ML estimates for real and hypothetical materials (not first-principles results)

[ML-r²SCAN+rVV10 with HSE06 band edges] P-3m1 PtSe2(0001) on Fm-3m MgO(100) (remark: this method failed a lab check): electron Schottky barrier = 4.92 eV
[ML-r²SCAN with HSE06 band edges] c-BN(110) covered by VZn3 (remark: this method failed a lab check): electron Schottky barrier = 2.86 eV
[ML-r²SCAN+rVV10] P63/mmc Mg(10-10) on Cmcm ZrGe2(021) (remark: this method failed a lab check): separation work = 1.65 J m⁻²
[ML-r2SCAN] GaAs(110) covered by Y: interfacial energy = -3.53 J m⁻²
[ML-r²SCAN+rVV10] antimony-tellurium-selenium glass (28 at.% Sb, 9 at.% Te and 63 at.% Se) (remark: a learned potential made the glass): formation energy = -0.09 eV/atom
[ML-r2SCAN] Al20.9Si10.3W4.2O64.6 glass (remark: a learned potential made the glass): zero-frequency dielectric constant = 6.77
[ML-r²SCAN, from the Fermi surface] hexagonal La4 Li6 Na1 O24 V8 in P63/mmc: average Drude plasma frequency = 0.79 eV
[ML-r2SCAN] orthorhombic ordered Er4Ta1.5Nb1.5Sb9 in Imm2, one niobium and one antimony atom with their lattice sites swapped, charge: 0: swap energy ΔE_swap for two nearby atoms = 2.95 eV
[ML-r²SCAN+rVV10] Si19.8La16.2O64 glass (remark: a learned potential made the glass): formation energy = -3.39 eV/atom
[ML-HSE06] CdZnTe2 in P-4m2, V on Cd's site (remark: further charges may be stable): ε(1+/0) − Ev = 0.59 eV
[ML-r2SCAN] hexagonal titanium (Ti) in P63/mmc, W in dilute solid solution: solution enthalpy referenced to the pure solute element = 0.75 eV
[ML-r²SCAN+rVV10] Pna21 ZnGeN2(010) on P63/mmc WSe2(0001), fit 2 (remark: this method failed a lab check): separation work = 0.39 J m⁻²
[ML-r2SCAN] largely disordered TaY gate on a-Al2O3 (remark: a learned potential made the glass; this method failed a lab check): effective work function = 3.33 eV
[ML-r²SCAN+rVV10] monoclinic silver tin arsenide (Ag3SnAs7) in P21/m, (001) facet: ionisation energy = 4.67 eV
[ML-r²SCAN+rVV10 with HSE06 band edges] tetragonal Ba2SnO4(001)/monoclinic InGa3N4(010) [wurtzite (11-20)] junction: valence band offset of Ba2SnO4 with respect to InGa3N4 = -1.99 eV
[ML-r²SCAN+U] monoclinic beryllium vanadium oxide (Be2V3O8) in C2/m, at a temperature of 300 K: lattice thermal conductivity κ_pure of isotopically pure material = 14.2 W/m-K
[ML-r2SCAN] orthorhombic calcium scandium nitride (CaSc2N3) in Pnma: compression modulus = 149 GPa
[ML-HSE06 + SOC] interface of Ga0.875Al0.125N with In0.3125Al0.625Ga0.0625N (substrate: Al0.625Ga0.375N(10−10)) (remark: this method failed a lab check): conduction band offset of In0.3125Al0.625Ga0.0625N with respect to Al0.125Ga0.875N = -0.46 eV
[ML-r2SCAN] trigonal intermetallic ScBi2 in P-3m1: compression modulus = 39.1 GPa
[ML-r²SCAN with hybrid band edges] a-NdLuO3 on GaN (remark: a learned potential made the glass; this method failed a lab check; 4f levels left out): conduction band offset (CBO, NdLuO3 minus GaN) = 1.40 eV
[ML-r²SCAN with HSE06 band edges] cubic radium cerium uranium oxide (Ra2CeUO6) in Fm-3m, O vacancy defect (Vac_O), at the chemical potential limit most favorable to the defect (remark: further charges may be stable): ΔHf (EF = E_VBM + Eg/2) = 0.96 eV
[ML-r²SCAN+rVV10] melt-quenched amorphous Hf₀.₄Si₀.₃₄Zr₀.₂₆OxNy (N/(N+O) = 0.33) (remark: a learned potential made the glass): formation energy = -2.75 eV/atom
[ML-r²SCAN+rVV10] Pd(100)/1L SnS: unrelaxed work of adhesion = 2.48 J m⁻²
[ML-r²SCAN and HSE06] BaSbO3 in R-3: ε(0) = 30.8